Estimates, from a fitted model

Columns: ML-estimated static dielectric constant; ML-estimated thermal conductivity [W/(m K)]; ML-estimated Debye temperature [K]; ML-estimated Hill shear modulus [gigapascals]
AlV$_2$AgO$_7$ (aluminum vanadium silver oxide): 10, 1.8, 422, 39.1
BPSe$_4$: 7.4, 3.8, 172, 9.6
Sr$_3$Nb$_2$CoS$_9$ (strontium niobium cobalt sulfide): 21, 0.8, 291, 27.5
CaH4N2O8 (P21/c): 5.7, 1.3, 365, 14.4
Sr$_2$Pt(SiO$_4$)$_2$: 7.9, 2.8, 412, 45.5
Nd$_2$O$_2$(SiN$_2$): 18, 2.9, 389, 56
Zn4P2O: 18, 2.5, 350, 45.7
Ba$_{1.6}$Ca$_{0.4}$Ce$_{0.018}$HoNbO$_{6.036}$: 40, 2.1, 438, 80